- V3Bi5Sb2O20 (Pnc2): ML-DFT-r2SCAN size of hydrostatic d 18.49 pC/N
- ZnCd3Hg2Te3Se3 (I212121): ML-r2SCAN+rVV10 and r2SCAN size of hydrostatic d 0.10 pC/N
- InAsS4 (I-4): ML-r2SCAN+rVV10 and r2SCAN size of hydrostatic d 0.07 pC/N
- Li2HfTeO6 (Pnn2): ML-DFT-r2SCAN size of hydrostatic d 0.94 pC/N
- MgAlON (Pca21): ML-DFT-r2SCAN size of hydrostatic d 1.45 pC/N
- ZnLaAlS4 (I-4): ML-DFT-r2SCAN size of hydrostatic d 0.35 pC/N
- Cs2SrP4O12 (I-4): ML-DFT-r2SCAN size of hydrostatic d 0.00 pC/N
- C8H8Cl2IrN4 (I4122): ML-r2SCAN+rVV10 and HSE06 size of hydrostatic d 0.03 pC/N
- Ba4V2TeO12 (R3m): ML-DFT-r2SCAN size of hydrostatic d 6.33 pC/N
- Al2OF3 (Amm2): ML-r2SCAN+U and HSE06 size of hydrostatic d 0.93 pC/N
- Na2MnCuO4 (Pc): ML-r2SCAN+U and HSE06 size of hydrostatic d 3.33 pC/N
- SrFLaBiO6 (Pc): ML-DFT-r2SCAN size of hydrostatic d 1.68 pC/N
- Al2Si3B6PtS4 (Pc): ML-r2SCAN+rVV10 and r2SCAN size of hydrostatic d 2.17 pC/N
- P8H8Br2CoN4 (I4122): ML-r2SCAN+rVV10 and HSE06 size of hydrostatic d 0.16 pC/N
- Be27PoS26 (P3m1): ML-DFT-r2SCAN size of hydrostatic d 0.16 pC/N
- LiLaMn3O8 (P3m1): ML-r2SCAN+U and HSE06 size of hydrostatic d 0.48 pC/N